{"compound": "ScCeGeO6", "space_group": "P312", "method": "ML-DFT (r2SCAN)", "ΔEf [eV/atom]": -2.81}